# Output of a DFT surrogate for possibly hypothetical materials (not first-principles results)

## orthorhombic Sc2CrGaNi3C2 [Pmm2]
ML-r2SCAN results
shear modulus of elasticity: 80 GPa

## orthorhombic Mn2Cu3 [Cmmm]
ML-r2SCAN results
shear modulus of elasticity: 54 GPa

## orthorhombic Sc2Ta2Mn2Pd3 [Pmmm]
ML-r2SCAN results
shear modulus of elasticity: 56 GPa

## orthorhombic DyHf3Mg12B10Ir24 [Pmc21]
ML-r2SCAN results
shear modulus of elasticity: 113 GPa